According to ML-r2SCAN+rVV10, monoclinic Cu2HgSe2SiTe2 (No. 5) has a mean lattice thermal conductivity with one isotope of each element at 300 K by the Boltzmann equation in r2SCAN of 1.49 W/(m K).